Machine-learning estimates, not calculations

When Ir(001) on C-ended WC(0001) (tungsten carbide structure) is calculated with ML-r2SCAN+rVV10 (remark: this method has passed no lab check, and failed one on pairs that react), the work of separation is 6.07 J/m^2. When a BiO$_2$ (100) (C2/c)/GaN (11$\bar{2}$0) (P6$_3$mc) junction is calculated with ML-r2SCAN+rVV10, the work of separation is 1.15 J/m^2. We ran ML-r2SCAN+rVV10 on an YGe (010) (Cmcm)/Y$_2$Si$_2$O$_7$ (110) (C2/m) junction (remark: this method failed a lab check: work of separation) and found that its work of separation is 1.16 J/m^2. We ran ML-r2SCAN+rVV10 on a MgO$_2$H$_2$ (0001) (P$\bar{3}$m1)/Li$_2$CeP$_2$ (0001) (P$\bar{3}$m1) junction and found that its work of separation is 0.48 J/m^2. When a NbP (001) (I4$_1$md)/TiW (110) (Fd$\bar{3}$m) [bcc (110)] junction is calculated with ML-r2SCAN+rVV10, the work of separation is 4.51 J/m^2. When an YPt$_2$ (110) (Fd$\bar{3}$m)/HfRu (110) (Pm$\bar{3}$m) junction is calculated with ML-r2SCAN+rVV10, the work of separation is 3.92 J/m^2. We ran ML-r2SCAN+rVV10 on a Cs (110) (Im$\bar{3}$m)/ZrTe (11$\bar{2}$0) (P$\bar{6}$m2) junction and found that its work of separation is 0.55 J/m^2. We ran ML-r2SCAN+rVV10 on a PtIn$_2$ (111) (Fm$\bar{3}$m)/Ru$_7$B$_3$ (0001) (P6$_3$mc) junction and found that its work of separation is 2.92 J/m^2.